Estimates, from a fitted model

Columns: ML-estimated T_m [K]; ML-estimated Debye temperature Θ_D [kelvin]; ML-estimated modulus of elasticity [gigapascals]; ML-estimated heat conductivity [W/(m K)]; ML-estimated formation enthalpy [eV atom⁻¹]
Er26Sn9Co8: 1400, 219, 100, 1.13, -0.58
Ba2Sb: 1500, 160, 40, 1.37, -1.0
Mn2S: 1400, 395, 140, 3.54, -0.52
Tl3AsO3: 680, 139, 23, 0.77, -1.0
As2O4Sr: 1000, 285, 51, 1.96, -2.0
Cs5Te3: 970, 105, 16, 0.66, -1.2
Ba12SrTe7S18: 1300, 200, 44, 0.83, -1.6
Al10Co2Nd: 1400, 487, 170, 38.1, -0.40
Cu0.9Ag0.1I: 830, 161, 37, 0.89, -0.34
Ag2PtS10SiTa2: 1200, 223, 52, 1.21, -0.72
ErPt: 2200, 210, 110, 29.9, -1.2
Ca3Cl4O: 1200, 310, 51, 2.60, -2.9
Ba2Cl10EuGd: 1000, 205, 39, 0.96, -2.7
I2O7: 460, 275, 58, 5.6, -0.14
InCl3: 680, 166, 20, 1.69, -1.4
BaF4: 700, 223, 35, 1.41, -2.5